Surrogate-model predictions

Formula, Method, Remark, Result
cubic LuRh2 (100)/trigonal Ta2C (0001) stack, ML-estimated r2SCAN+rVV10, -, separation work 4.72 J/m²
AgMg (110)–rhenium diboride-structured ReB2 (11−20) interface, ML-estimated r2SCAN+rVV10, "this method has passed no lab check, and failed one on pairs that react", ideal work of separation (W_sep) 2.95 J/m²
cubic Ni (100)/orthorhombic GeS (100) stack, ML-estimated r2SCAN+rVV10, this method failed a lab check: work of separation, separation work 1.94 J/m²
trigonal AgScSe2 (10-10)/cubic LiI (110) stack, ML-estimated r2SCAN+rVV10, -, separation work 0.41 J/m²
Fd-3m NdPt2(100) on P6/mmm NbB2(11-20), ML-estimated r2SCAN+rVV10, -, separation work 3.5 J/m²
cubic ZnTe (110)/tetragonal Cu2ZnGeS4 (110) stack, ML-estimated r2SCAN+rVV10, -, separation work 0.66 J/m²
cubic InP (111)B/hexagonal CaIn2P2 (0001) stack, ML-estimated r2SCAN+rVV10, -, separation work 1.89 J/m²
Pm-3m LaPb3(100) on I4/mcm Co2B(101), ML-estimated r2SCAN+rVV10, -, separation work 2.59 J/m²
R-3c Ga2O3(01-12) on I4/mmm Sr4P2O(101), ML-estimated r2SCAN+rVV10, -, separation work 1.71 J/m²
orthorhombic YGe (001)/cubic Pt (111) stack, ML-estimated r2SCAN+rVV10, -, separation work 3.65 J/m²
tetragonal TiGa3 (001)/hexagonal Hf (10-10) stack, ML-estimated r2SCAN+rVV10, -, separation work 3.66 J/m²
I41/amd YSi2(001) on P4/nmm LaOCl(001), ML-estimated r2SCAN+rVV10, this method failed a lab check: work of separation, separation work 0.65 J/m²
tetragonal Ta3B2 (110)/rhombohedral RbErO2 (0001) stack, ML-estimated r2SCAN+rVV10, this method failed a lab check: work of separation, separation work 0.53 J/m²
Ce (111)–anti-anatase-structured Mo2N (100) interface, ML-estimated r2SCAN+rVV10, "this method has passed no lab check, and failed one on pairs that react", ideal work of separation (W_sep) 3.21 J/m²
Cmcm TaB(111) on P42/nmc ZrO2(001), ML-estimated r2SCAN+rVV10, this method failed a lab check: work of separation, separation work 2.42 J/m²
hexagonal Pt2B (0001)/orthorhombic V2C (010) stack, ML-estimated r2SCAN+rVV10, -, separation work 4.25 J/m²
Fm-3m LaS(100) on P63/mmc Zr(0001), ML-estimated r2SCAN+rVV10, -, separation work 1.85 J/m²
cubic V (111)/cubic RuAl (110) stack, ML-estimated r2SCAN+rVV10, -, separation work 4.44 J/m²
orthorhombic TiSi (001)/tetragonal FePd (001) stack, ML-estimated r2SCAN+rVV10, -, separation work 3.88 J/m²
Sr (001)–Ta-terminated ε-Fe2N-structured Ta2N (0001) interface, ML-estimated r2SCAN+rVV10, "this method has passed no lab check, and failed one on pairs that react", ideal work of separation (W_sep) 1.85 J/m²
cubic ScSb (100)/cubic Ti3AlC (100) stack, ML-estimated r2SCAN+rVV10, -, separation work 3.37 J/m²
Im-3m K(100) on Fm-3m KF(100), ML-estimated r2SCAN+rVV10, this method failed a lab check: work of separation, separation work 0.16 J/m²
cubic LaMg3 (111)/tetragonal NbP (101) stack, ML-estimated r2SCAN+rVV10, -, separation work 3.01 J/m²
cubic AgCl (110)/cubic KHgF3 (110) stack, ML-estimated r2SCAN+rVV10, -, separation work 0.56 J/m²
cubic Pd16S7 (110)/cubic C (100) stack, ML-estimated r2SCAN+rVV10, this method failed a lab check: work of separation, separation work 4.54 J/m²
hexagonal ThNi2 (10-11)/cubic DyH2 (110) stack, ML-estimated r2SCAN+rVV10, -, separation work 1.96 J/m²
rhombohedral Ni3C (01-12)/orthorhombic PtSi (101) stack, ML-estimated r2SCAN+rVV10, -, separation work 3.68 J/m²
Al (001)–ZrO2 (101) (tetragonal zirconia type) interface, ML-estimated r2SCAN+rVV10, this method failed a lab check: a work of adhesion's change between two substrates, ideal work of separation (W_sep) 0.87 J/m²
P21/c ZrO2(110) on Pnnm CaBr2(100), ML-estimated r2SCAN+rVV10, -, separation work 0.51 J/m²
cubic LaZn (110)/cubic ZrRu (100) stack, ML-estimated r2SCAN+rVV10, -, separation work 4.04 J/m²
tetragonal YSi2 (101)/hexagonal Ru (0001) stack, ML-estimated r2SCAN+rVV10, -, separation work 3.97 J/m²
TaN (11-20) (P-6m2)/rhombohedral PdCoO2 (01-15) stack, ML-estimated r2SCAN+rVV10, -, separation work 3.74 J/m²